ML-r²SCAN+rVV10 predicts that cubic ZnGa2As2 in No. 227 has a shear modulus of 28 GPa.
ML-r²SCAN gives trigonal ordered Hf0.25Zr0.75N in No. 164 a shear modulus of 167 GPa.